Surrogate-model predictions

{"compound": "V₂GaC (0001) [P6₃/mmc] with a NiGe (011) [Pnma] overlayer", "method": "surrogate r2SCAN+rVV10", "work of separation [J/m²]": 3.79}
{"compound": "NbN (101̄1) [P6̄m2] with an Ag (111) [Fm3̄m] overlayer", "method": "surrogate r2SCAN+rVV10", "work of separation [J/m²]": 2.59}